RT ML-estimated band gap of InSb0.84As0.16: 0.09 eV
RT ML-estimated band gap of Zn3Cs2S4: 3.25 eV
RT ML-estimated band gap of Cu10Mg0.2Zn1.8Sb4S13: 1.47 eV
RT ML-estimated band gap of Mn0.01TeCd0.99: 1.61 eV